Machine-learning estimates, not calculations

| crystal | symmetry | system | theory | remark | result |
|---|---|---|---|---|---|
| sapphire (Al2O3) | - | C on O's site next to S on O's site | ML-predicted HSE06 | - | energy released by the reaction C_O(-2) + S_O(0) → C_O–S_O(-2) 0.71 eV |
| sinoite (Si2N2O) | - | F-on-O substitution as a nearest neighbour of Ta substituting for Si | estimated HSE06 | shallow levels aren't counted | -1/-2 level below the conduction band minimum 1.12 eV |
| zinc-blende InP | - | P interstitial beside interstitial Cu | ML-predicted HSE06 | - | binding energy (positive if they attract) (Cu_i(+1) + P_i(-1) → Cu_i–P_i(0)) 0.85 eV |
| alpha-quartz SiO2 | P3221 | Sr at a site normally held by Si next to interstitial H | ML-HSE06 | - | complex binding energy for total charge +1 2.14 eV |
| 4H-SiC | - | Te substituting for Si with Mg at a site normally held by Si as its nearest neighbour | estimated HSE06 | - | binding energy associated with Mg_Si(-2) + Te_Si(0) → Mg_Si–Te_Si(-2) 0.43 eV |
| AlN | P63mc | bismuth migration by the interstitial mechanism, wurtzite, charge -1 | surrogate HSE06 | - | migration barrier 1.68 eV |
| TiC | Fm-3m | I on the C site paired with a C vacancy, rock-salt | ML-estimated r2SCAN | - | long-range migration barrier 4.78 eV |
| β-Ga2O3 | C2/m | complex of Na at a Ga site and the O vacancy | surrogate HSE06 | shallow levels aren't counted | transition level above valence band (+1/0) 0.76 eV |
| A-type lanthanum oxide | - | complex formed by an interstitial vanadium atom and an O self-interstitial | surrogate HSE06 | - | Eb (isolated defects minus complex) for O_i^{0} + vanadium_i^{3+} → (O_i-vanadium_i)^{3+} 0.38 eV |
| monoclinic HfO2 | - | S_O-K_i pair | ML-estimated HSE06 | - | energy released by the reaction S_O(0) + K_i(0) → S_O–K_i(0) 0.38 eV |
| wurtzite GaN | P63mc | F atom at an interstitial site beside a Si atom occupying a N site | ML-HSE06 | - | energy released by the reaction Si_N(0) + F_i(-1) → Si_N–F_i(-1) 0.77 eV |
| rutile TiO2 | - | magnesium at a titanium site next to molybdenum at a titanium site | ML-predicted HSE06 | - | binding energy (positive if they attract) (Fermi level at the host's own trapped hole's level) 0.21 eV |
| GaAs | - | Fe_Ga + V_Ga complex, q = -3, zinc-blende | estimated HSE06 | - | energy barrier for diffusion (excluding formation) 2.04 eV |
| HfSiO4 | I41/amd | B_Si-Sc_Si pair | ML-estimated HSE06 | - | equilibrium binding energy at the valence band's top 0.83 eV |
| wurtzite ZnO | - | F on the O sublattice adjacent to interstitial Zn | ML-predicted HSE06 | - | energy released by the reaction F_O(+1) + Zn_i(+2) → F_O–Zn_i(+3) -1.17 eV |
| crystalline InGaZnO4, with Ga and Zn ordered in rows | - | vacancy on the Zn sublattice adjacent to an interstitial K atom | surrogate HSE06 | - | energy gain upon v_Zn(0) + K_i(+1) → v_Zn–K_i(+1) 1.23 eV |
| cuprite Cu2O | - | Na_Cu-Y_Cu complex | ML-predicted HSE06 | shallow levels aren't counted | ε(+2/+1) referenced to the valence band edge 1.27 eV |
| sphalerite ZnSe | - | Zn at an interstitial site in the first coordination shell of a single As atom replacing Se | ML-estimated HSE06 | shallow levels aren't counted | ε(+1/-1) above the valence band maximum 2.41 eV |
| silicon | - | Sb replacing a Si atom next to Se substituting for Si | ML-estimated HSE06 | shallow levels aren't counted | energy of the +2/+1 transition above the valence band top 0.02 eV |
| zinc-blende GaSb | F-43m | P_Ga-Te_Sb complex | ML-HSE06 | - | complex binding energy with E_F at mid-gap 0.42 eV |
| MgO | Fm-3m | B on Mg's site next to interstitial C | estimated HSE06 | - | complex binding energy, B_Mg(+1) + C_i(+4) → B_Mg–C_i(+5) 0.97 eV |
| rhombohedral LaAlO3 | R-3c | nearest-neighbour configuration of one H atom in an interstitial position and the Ti-on-La substitution | ML-estimated HSE06 | - | binding energy (positive if they attract) (Ti_La(-1) + H_i(-1) → Ti_La–H_i(-2)) 0.53 eV |
| BN | P63/mmc | interstitial Pd diffusion, hexagonal, charge +2 | ML-estimated r2SCAN | - | energy barrier for diffusion (excluding formation) 0.34 eV |
| ZnS | - | interstitially diffusing Li carrying total charge +1, zinc-blende | ML-r2SCAN | - | migration enthalpy 0.57 eV |
| C | Fd-3m | nearest-neighbor pair of a nitrogen atom at an interstitial site and aluminum substituting for carbon | ML-predicted HSE06 | - | pair binding energy (Al_C(-1) + N_i(+1) → Al_C–N_i(0)) 2.55 eV |
| 2H-WSe2 | - | Al_W-La_W pair | ML-HSE06 | - | stabilization energy of the pair in Al_W(0) + La_W(0) → Al_W–La_W(0) 1.37 eV |
| monoclinic ZrO2 | - | Ba occupying one Zr site adjacent to C on the O sublattice | ML-predicted HSE06 | - | binding energy (Fermi level at mid-gap) 3.34 eV |
| cubic Sc2O3 | - | nearest-neighbor pair of interstitial chlorine and a vacancy on the oxygen site | ML-estimated HSE06 | - | energy gain upon v_O(+2) + Cl_i(+1) → v_O–Cl_i(+3) 0.3 eV |
| GaP | F-43m | Se interstitial in charge state 0, zinc-blende | ML-predicted r2SCAN | - | long-range migration barrier 0.92 eV |
| tetragonal SrTiO3 | - | complex of Na on the Ti site and a C_i interstitial | ML-estimated HSE06 | - | fixed-charge binding energy for Na_Ti(-3) + C_i(0) → Na_Ti–C_i(-3) 0.41 eV |
| diamond-cubic Ge | - | nearest-neighbour configuration of an extra Cr atom between lattice sites and substitutional S on the Ge site | ML-estimated HSE06 | - | complex binding energy for total charge +2 0.95 eV |
| 2H-WS2 | P63/mmc | substitutional K on the W sublattice beside Ba at a W site | ML-HSE06 | shallow levels aren't counted | -1/-3 charge-state transition energy above the VBM 1.24 eV |